ML-r2SCAN meta-GGA gives Na7O2I2Cl (I4/mmm) an electronic permittivity of 3.0.
ML-r²SCAN and HSE06 predicts that Ti2Cu(H2Ni2O7)2·2H2O (P-1, no. 2) has an electronic permittivity of 4.1.
ML-HSE06 hybrid DFT predicts that Ho(TeO3)Cl (Pnma, no. 62) has an electronic permittivity of 3.3.
ML-HSE06 hybrid DFT predicts that Na2MgP2O7 (P4_2/mnm, no. 136) has an electronic permittivity of 2.3.
ML-r²SCAN and HSE06 predicts that Sr2ScSbO6 (P2_1/c, no. 14) has an electronic permittivity of 3.7.
ML-r2SCAN meta-GGA predicts that Li4MgSiO6 (C2/m, no. 12) has an electronic permittivity by r2SCAN of 2.8.
ML-r2SCAN meta-GGA gives BaBi2S4 (R-3m) an electronic permittivity by r2SCAN of 9.
ML-r²SCAN+U+rVV10 and HSE06 gives Tl2InCrBr6 (P2_1/c, no. 14) an electronic permittivity of 5.3.